Approximate values: calculated results with some random noise added.

Entry for rhombohedral Sb₂Te₃ (0001) on top of cubic antiperovskite K₃AuO (110): approximate r2SCAN+rVV10 work of separation = about 0.4 J/m^2.
We report the approximate r2SCAN+rVV10 work of separation for CuAu-I-type MnPt (001) on top of mullite-type Bi₂Al₄O₉ (001) (remark: this method failed a lab check: work of separation) as 0.91 J/m^2.
This section concerns orthorhombic ScAlN₂ (010) [wurtzite (10-10)] on top of cubic BP (100), whose work of separation in approximate r2SCAN+rVV10 is 3.25 J/m^2.
Question: For rhombohedral RbLuSe₂ (0001) on top of tetragonal Ba₂HfS₄ (001), what is the work of separation in approximate r2SCAN+rVV10? Answer: 0.53 J/m^2.
For the work of separation for Pt (001) deposited on C (111) (diamond type) (remark: this method failed its lab check), the approximate r2SCAN+rVV10 value is 2.2 J/m^2.
In the case of P63/mmc Ru(10-10) on Fm-3m LaP(100) (remark: this method failed a lab check: work of separation), the work of separation from approximate r2SCAN+rVV10 is about 3.03 J/m^2.
For a system consisting of F-43m GaN(110) on Pm-3m SrTiO3(110), the approximate r2SCAN+rVV10 work of separation is 1.52 J/m^2.
With the approximate r2SCAN+rVV10 functional, the work of separation for γ-Ca₂GeO₄ (100) on top of tetragonal Bi₂O₂Se (112) works out to 1.36 J/m^2.
For rhombohedral RhF₃ (011̄2) on top of monoclinic HfZrO₄ (001) [ferroelectric hafnia (100)], the approximate r2SCAN+rVV10 work of separation is about 2.01 J/m^2.
In the case of cubic InSb (110) on top of tetragonal PbTiO₃ (100), the work of separation from approximate r2SCAN+rVV10 is about 0.72 J/m^2.
If approximate r2SCAN+rVV10 is used for Pm-3m SrMg(100) on P-4m2 HgCdTe2(001) [zincblende (100)] (remark: this method failed a lab check: work of separation), the resulting work of separation is 1.45 J/m^2.
Checked the approximate r2SCAN+rVV10 work of separation for tetragonal FePt (100) on top of hexagonal CuAlO₂ (101̄0) (remark: this method failed a lab check: work of separation) and got 1.11 J/m^2.
For Pbam PbZrO3(011) on P63/mmc MoTe2(0001), we find the approximate r2SCAN+rVV10 work of separation to be about 0.32 J/m^2.
We consider tetragonal K₂HgO₂ (001) on top of monoclinic Sc₂Si₂O₇ (110), for which the approximate r2SCAN+rVV10 work of separation is 1.18 J/m^2.
Based on approximate r2SCAN+rVV10, the work of separation for tetragonal TiAl₃ (101) on top of orthorhombic Sr₃GeO (100) (remark: this method failed a lab check: work of separation) is estimated at about 1.1 J/m^2.
The approximate r2SCAN+rVV10 work of separation for anti-ThCr2Si2-type La₂BiO₂ (101) on top of orthorhombic La₂TiO₅ (100) (remark: this method failed a lab check: work of separation) is about 1.00 J/m^2.
The value we adopt for the approximate r2SCAN+rVV10 work of separation of hexagonal MoN (101̄1) on top of hexagonal Hf₅Si₃ (101̄0) is 5.1 J/m^2.
The approximate r2SCAN+rVV10 functional places the work of separation for P6/mmm SrPd5(10-10) on P-3m1 Sb2Te(0001) at 2.19 J/m^2.
